Output of a DFT surrogate (not calculations).

At the ML-r2SCAN level, the Co15Cr10Ho3As2P9(100) surface (Pnma, no. 62) shows an E_vac − EF of 4.1 eV. At the ML-r2SCAN level, the Re4TbGe2(100) surface (Cmmm, no. 65) shows an E_vac − EF of 4.4 eV. According to ML-r2SCAN, the RhRuSc2(111) surface (Fm-3m, no. 225) has an E_vac − EF of 3.7 eV. At the ML-r2SCAN level, the (311) surface of Sc6ZnP2S3 (C2/m) shows an E_vac − EF of 3.5 eV.